Machine-learning estimates, not calculations

formula, symmetry, case, theory, remark, result
cubic Y2O3, Ia-3, K on Y's site next to Li on Y's site, estimated DFT-HSE06, -, binding energy (positive if they attract) (between neutral defects) 1.77 eV
zinc-blende gallium monoarsenide, -, S–Y complex (S_As–Y_Ga), ML-DFT-HSE06, -, binding energy (positive if they attract) (between neutral defects) 0.33 eV
cuprite (red copper oxide), -, Zr–Zr complex (Zr_Cu–Zr_Cu), ML-predicted DFT-HSE06, -, binding energy (positive if they attract) (between neutral defects) 1 eV
diamond (carbon), -, complex formed by substitutional vanadium and a K interstitial, surrogate DFT-HSE06, -, binding energy (positive if they attract) (vanadium_C(+1) + K_i(+1) → vanadium_C–K_i(+2)) -0.39 eV
monoclinic zirconium(IV) oxide, -, Nb–Se complex (Nb_Zr–Se_O), estimated DFT-HSE06, -, binding energy (positive if they attract) (Nb_Zr(+1) + Se_O(+2) → Nb_Zr–Se_O(+3)) -0.17 eV
4H-carborundum, P6_3mc, Li–Si complex (Li_Si–Si_C), ML-DFT-HSE06, shallow levels aren't counted, transition level above valence band (-2/-3) 2.73 eV
tungstenite (tungsten(IV) sulfide), P6_3/mmc, Cl–Li complex (Cl_S–Li_W), surrogate DFT-HSE06, -, binding energy (positive if they attract) (Cl_S(+1) + Li_W(-3) → Cl_S–Li_W(-2)) 2.3 eV
wurtzite GaN, P63mc, interstitial Co next to interstitial Cr, ML-DFT-HSE06, shallow levels aren't counted, transition level above valence band (+3/+2) 1.11 eV
rhombohedral lanthanum aluminium oxide, R-3c, Be–Ga complex (Be_La–Ga_La), ML-predicted DFT-HSE06, shallow levels aren't counted, transition level below conduction band (-1/-3) 0.74 eV
InGaZnO4, P2/m, "Te on O's site next to W on In's site, an ordered alloy", estimated DFT-HSE06, -, binding energy (positive if they attract) (Te_O(0) + W_In(+1) → Te_O–W_In(+1)) 0.31 eV
m-hafnium(IV) oxide, -, complex formed by Sn on the Hf site and a vanadium interstitial, ML-estimated DFT-HSE06, shallow levels aren't counted, transition level above valence band (+3/+2) 2.49 eV
fluorite ceric oxide, -, complex formed by a Ce vacancy and a vanadium interstitial, estimated DFT-HSE06, -, binding energy (positive if they attract) (v_Ce(-1) + vanadium_i(+3) → v_Ce–vanadium_i(+2)) 3.35 eV
α-quartz silicon(IV) oxide, P3_221, O–Li complex (O_Si–Li_i), estimated DFT-HSE06, -, binding energy (positive if they attract) (Fermi level at mid-gap) 1.82 eV
wurtzite zinc monoxide, -, Ag–F complex (Ag_Zn–F_i), ML-predicted DFT-HSE06, -, binding energy (positive if they attract) (Ag_Zn(0) + F_i(+1) → Ag_Zn–F_i(+1)) 0.51 eV
anatase (titanium(IV) oxide), -, Mg–Mn complex (Mg_Ti–Mn_i), estimated DFT-HSE06, -, binding energy (positive if they attract) (Mg_Ti(-2) + Mn_i(+7) → Mg_Ti–Mn_i(+5)) 1.95 eV
HfSiO4, I41/amd, Ta on Hf's site next to interstitial Fe, ML-DFT-HSE06, shallow levels aren't counted, transition level above valence band (0/-1) 5.52 eV
h-boron nitride, -, As–N complex (As_N–N_i), estimated DFT-HSE06, -, binding energy (positive if they attract) (As_N(0) + N_i(0) → As_N–N_i(0)) 2.32 eV
CuAu-I ordered As2GaIn, P-4m2, "Si–C complex (Si_As–C_i), an ordered alloy", surrogate DFT-HSE06, -, binding energy (positive if they attract) (Si_As(-1) + C_i(+2) → Si_As–C_i(+1)) 1.38 eV
tetragonal germanium(IV) oxide, -, Ga–Se complex (Ga_Ge–Se_O), surrogate DFT-HSE06, -, binding energy (positive if they attract) (Ga_Ge(-1) + Se_O(0) → Ga_Ge–Se_O(-1)) 0.05 eV
2H-moly disulfide, -, Ca–W complex (Ca_Mo–W_Mo), surrogate DFT-HSE06, shallow levels aren't counted, transition level above valence band (-1/-2) 0.59 eV
2H-aluminium nitride, -, Fe–Si complex (Fe_Al–Si_Al), surrogate DFT-HSE06, -, binding energy (positive if they attract) (Fermi level at the valence band's top) -0.37 eV
corundum (aluminum(III) oxide), -, Sn–Ni complex (Sn_Al–Ni_i), ML-estimated DFT-HSE06, shallow levels aren't counted, transition level above valence band (0/-1) 5.71 eV
hexagonal lanthanum sesquioxide, P-3m1, F–K complex (F_O–K_La), ML-predicted DFT-HSE06, shallow levels aren't counted, transition level above valence band (-1/-3) 5.2 eV
zinc-blende cadmium(II) telluride, F-43m, In–Mn complex (In_Cd–Mn_Cd), ML-predicted DFT-HSE06, -, binding energy (positive if they attract) (In_Cd(+1) + Mn_Cd(0) → In_Cd–Mn_Cd(+1)) 0.12 eV